At the ML-r²SCAN+U level, Fe3CrO6 [Ia-3] (at 300 K) shows an isotopically pure lattice thermal conductivity of 13 W/(m K).

According to ML-r²SCAN with HSE06 band edges, ZrCu5 on SiGe(001) (remark: this method failed a lab check) has an electron barrier of 0.4 eV.